Machine-learning estimates, not calculations

## I-42d MgGeAs2(001) on I4/mmm Ca4As2O(101)
ML-r2SCAN+rVV10 results
ideal work of separation: 1.1 J/m^2